Estimates from a network trained on simulations for possibly hypothetical materials (not calculations):

We ran ML-r2SCAN on Ca6N3ClBr2 (space group P-3m1) and found that its estimated VBM–CBM gap is 2.82 eV.
We ran ML-r2SCAN and r2SCAN+rVV10 on Sr4LiGa2Sb4P (space group C2/c) and found that its ion-clamped dielectric constant is 10.4.
When a vacancy on the phosphorus sublattice in CdSiP2 (cadmium silicon phosphide) (space group Pna21, #33) is calculated with ML-HSE06 (remark: further charges may be stable), the charge-state transition level (-/0) referenced to the VBM is 1.08 eV.
When N3W2Zr9 (10-10) (space group R-3, #148) is calculated with ML-r2SCAN+rVV10, the work function Φ is 3.48 eV.
When the Au (001)–zircon-type YVO4 (110) interface is calculated with ML-r2SCAN+rVV10 with HSE06 band edges, the Schottky barrier Φ_n is 0.61 eV.
When BCsFeHO9P2 (space group P21/c, #14) is calculated with ML-HSE06, the ion-clamped dielectric constant is 2.71.
When a BeCu/c-BN (110) Schottky contact is calculated with ML-r2SCAN, the interfacial energy per unit area (γ_int) is 3.37 J m⁻².
When a-Hf0.94Sn0.06O2 is calculated with ML-r2SCAN+rVV10 (remark: a learned potential made the glass), the energy of formation is -3.61 eV atom⁻¹.
When Se8SnV4 (space group I4/mmm, #139) is calculated with ML-HSE06, the estimated VBM–CBM gap is 0.00 eV.
When Be13C5N2 (space group Pna21, #33) is calculated with ML-r2SCAN, the compression modulus is 200 GPa.
We ran ML-r2SCAN on GdIn31O48 (space group P1, #1) and found that its m_h* is 7.2 m0.
When HfNi2Zn (space group P63/mmc, #194) is calculated with ML-r2SCAN, the estimated VBM–CBM gap is 0.00 eV.
When the Al_Zn–Zn_Al double antisite in AlP5Zn2 (space group I-4, #82) (charge: 0) is calculated with ML-r2SCAN+rVV10, the ΔE for site exchange of a nearby atom pair is 0.26 eV.
When ThAu2Sn (space group Fm-3m) is calculated with ML-r2SCAN, the rigidity modulus is 16.3 GPa.
We ran ML-r2SCAN+rVV10 on a film of orthorhombic YSi (111) on α-Li3N (10-10) (remark: this method failed a lab check) and found that its separation work is 1.01 J m⁻².
When a-TiOxNy (O:N = 62:38) is calculated with ML-r2SCAN+rVV10 (remark: a learned potential made the glass), the density is 4.18 g/cm3.
We ran ML-r2SCAN+rVV10 with HSE06 band edges on monolayer GeS on ZrSiTe (remark: this method failed a lab check) and found that its Schottky barrier Φ_n is 1.72 eV.
We ran ML-r2SCAN on AlZnZr4 (space group P4/mcc, #124) and found that its estimated VBM–CBM gap is 0.00 eV.
We ran ML-HSE06 on Cd7GeK14S3Si7Te28 (space group I-42m, #121) and found that its estimated VBM–CBM gap is 1.65 eV.
When GeMgS2 (space group P43212, #96) is calculated with ML-r2SCAN+rVV10, the electron band mass is 0.41 m0.
We ran ML-r2SCAN with HSE06's shift on amorphous Hf26Ta26Ti26Nb22 oxide (remark: a learned potential made the glass; this method failed a lab check) and found that its estimated Tauc band gap is 4.28 eV.
When amorphous Y42Zr41C17 oxynitride with 16% N is calculated with ML-r2SCAN+rVV10 (remark: a learned potential made the glass), the Young's modulus (Y) is 118 GPa.
We ran ML-PBEsol on BiSc4Te3 (space group I4/mmm, #139) and found that its compression modulus is 70 GPa.
When amorphous B56La44 oxide is calculated with ML-r2SCAN with HSE06's shift (remark: a learned potential made the glass; this method failed a lab check), the estimated Tauc band gap is 6.24 eV.